Calculated results with some random noise added

[approximate HSE06 hybrid DFT] hafnium(IV) oxide in No. 29, Ti on the Hf site neighboring Y on the Hf site: (-1/-2) double acceptor level above the valence band = 4.27 eV